ML estimates for known or invented materials (not calculations).

amorphous W82Hf18 by ML-r2SCAN (remark: a learned potential made the glass) → mass density ρm 16.6 g/cm^3
Te-Mo glass (36 at.% Mo, balance Te) by ML-r2SCAN (remark: a learned potential made the glass) → mass density ρm 6.3 g/cm^3
Hf-Y-Sr-O glass (cation ratio Hf:Y:Sr = 82:11:7) by ML-r2SCAN+rVV10 (remark: a learned potential made the glass) → mass density ρm 8.7 g/cm^3
IGZO glass (Ga:In:Zn = 74:19:7) by ML-r2SCAN+rVV10 (remark: a learned potential made the glass) → mass density ρm 5.6 g/cm^3
Te-Ge-Sb glass (25 at.% Ge and 5 at.% Sb, balance Te) by ML-r2SCAN+rVV10 (remark: a learned potential made the glass) → mass density ρm 5.5 g/cm^3
Si38.3Ti1.6O21.1N39.1 glass by ML-r2SCAN+rVV10 (remark: a learned potential made the glass) → mass density ρm 2.9 g/cm^3
Mg-Ti-Y-O glass (cation ratio Mg:Ti:Y = 76:14:10) by ML-r2SCAN+rVV10 (remark: a learned potential made the glass) → mass density ρm 3.4 g/cm^3
Se-Ga-Sb-Zn glass (27 at.% Ga, 17 at.% Sb and 8 at.% Zn, balance Se) by ML-r2SCAN+rVV10 (remark: a learned potential made the glass) → mass density ρm 5.1 g/cm^3